1. CsInTe2 (#140): ML-DFT (r2SCAN) formation energy -0.9 eV per atom
2. K2Pb3I8 (#12): ML-r2SCAN+rVV10 electron effective mass 0.6 electron masses
3. Ba12Zr3Ta11Ti6Si8 (Pm-3m): ML-DFT (r2SCAN) bulk modulus 47 GPa
4. SrO3B (#99): ML-DFT (r2SCAN) estimated band gap 2.6 eV
5. NaSrLi2FeSe2S2 (#14): ML-HSEsol electronic permittivity 4.9
6. GeHf3Rh2 (Fmm2): ML-DFT (r2SCAN) phonon-limited resistivity at 300 K 79 μΩ cm
7. interface of SrZrO3 with PbTi0.25Hf0.75O3 on a (001) SrSnO3 substrate: an ML model of a dielectric-dependent hybrid+SOC (remark: this method failed a lab check) electron barrier from the first layer into the second -1.3 eV
8. Zr9CdI4Br2O12 (C2): ML-DFT (r2SCAN) shear modulus 22 GPa
9. zinc (Zn) (#229), dilute limit of Ru doping: ML-DFT (r2SCAN) heat of solution from its element -0.1 eV
10. ZnGaSeI3O12 (#173): ML-DFT (r2SCAN) electronic permittivity 3.7
11. calcium zirconium sulfide (CaZrS3) (#62), K_Ca: ML-hybrid DFT (HSE06) (remark: further charges may be stable) transition level above valence band (+1/0) 0.3 eV
12. Y4CO8 (#12), C_i: ML-r2SCAN with HSE06 band edges (remark: further charges may be stable) transition level above valence band (0/-1) 3.6 eV
13. Mn2Pd9As (#123): ML-DFT (r2SCAN) phonon-limited resistivity at 300 K 27 μΩ cm
14. UFe5B4C (#186): ML-DFT (r2SCAN) estimated band gap 0.0 eV
15. Lu3W (#62), Va_W^{0}, tungsten chemical potential at its upper limit: ML-DFT (r2SCAN) formation energy 1.4 eV
16. 74ZrO2–26SrO glass (mol%): ML-DFT (r2SCAN) (remark: a learned potential made the glass) static dielectric constant 20
17. interface of BiLu0.25Al0.75O3 with AgNbO3 on a (001) PbHf0.5Sn0.5O3 substrate: an ML model of a dielectric-dependent hybrid+SOC (remark: this method failed a lab check) electron barrier from the first layer into the second -0.6 eV
18. interface between Ga(010) and Ta-ended Ta2AlC(0001) (211 MAX type): ML-r2SCAN+rVV10 (remark: this method failed a lab check) work of separation 3.7 J/m²
19. Li3InGa2Ge3As3 (#74): ML-r2SCAN+rVV10 estimated band gap 0.0 eV
20. Ir(110)/1L-HfS2: ML-r2SCAN+rVV10 with HSE06 band edges (remark: this method failed a lab check) electron barrier 0.6 eV
21. BGSe (BaGa4Se7) (#31): ML-r2SCAN+rVV10 electron effective mass 0.4 electron masses
22. KCdAsS4 (#148): ML-DFT (r2SCAN) electron effective mass 1.3 electron masses
23. AgAuSn2S4 (P-3m1): ML-DFT (r2SCAN) plasma frequency 1.7 eV
24. Zn3Bi4Te6IOF21 (#2): ML-DFT (r2SCAN) electron effective mass 2.1 electron masses
25. Hf2Pd/Ge(110) interface: ML-DFT (r2SCAN) interface energy 0.3 J/m²
26. BeScBS4 (#82): ML-DD-RSH-CAM with spin-orbit coupling estimated band gap 3.4 eV
27. BiAlS3 (#14): ML-hybrid DFT (HSE06) electronic permittivity 6.9
28. amorphous Si41Se26Te33: ML-r2SCAN+rVV10 (remark: a learned potential made the glass) Young's modulus 20 GPa
29. Sr2CuO2Cl (#166), Zn_Cu: ML-hybrid DFT (HSE06) (remark: further charges may be stable) transition level above valence band (0/-1) 3.4 eV
30. amorphous Ge22In27Se51: ML-r2SCAN+rVV10 (remark: a learned potential made the glass) formation energy -0.4 eV/atom
31. Ba3PtZrSe2S4 (#14): ML-DFT (r2SCAN) formation energy -1.9 eV per atom
32. amorphous Ir11Te89: ML-r2SCAN+rVV10 (remark: a learned potential made the glass) formation energy 0.0 eV/atom